# Learned estimates of DFT results for real and hypothetical materials (not calculations)

Crystal; Symmetry; Functional; Reflectance at 550 nm [%]
VRu2Si3; Pmc21; ML-r²SCAN; 46.9
HfRh₃Ga₂; #123; ML-r²SCAN; 49.5